Q: What does ML-HSE06 + spin-orbit coupling give for In0.75Ga0.25As/AlAs0.3125P0.6875 on GaAs(110) (remark: this method failed a lab check)?
A: The band offset CBM(AlAs0.3125P0.6875) − CBM(In0.75Ga0.25As) is 0.40 eV.

Q: What does ML-r2SCAN+rVV10 give for a neutral Ag vacancy in AgIn3Sb2O2 [P-4m2] (Ag-rich)?
A: The defect formation energy is 0.33 eV.

Q: What does ML-r2SCAN+rVV10 give for Ni(001) on B2O3(01−11) (trigonal boria structure) (remark: this method failed a lab check)?
A: The ideal work of separation is 0.62 J/m^2.

Task: estimate the ML-r2SCAN result for amorphous Ni73B10Ti5Ga12 (remark: a learned potential made the glass).
Answer: formation energy per atom (E_form) -0.18 eV/atom

Q: What does ML-r2SCAN give for Li3Sc8Bi4Pd2 [P-42m, No. 111]?
A: The Drude plasma frequency is 1.81 eV.

Q: What does ML-r2SCAN+U give for KFe(SO4)2 (potassium iron(III) sulfate) [P-3, No. 147] (temp. 300 K)?
A: The isotopically pure lattice thermal conductivity is 1.60 W/m-K.

Task: estimate the ML-r2SCAN result for LaNi4Al6 [Pmm2, No. 25].
Answer: ΔEf -0.58 eV/atom

Task: estimate the ML-r2SCAN result for LaTaO4 (lanthanum tantalate) [C2/c, No. 15].
Answer: high-frequency dielectric constant 4.33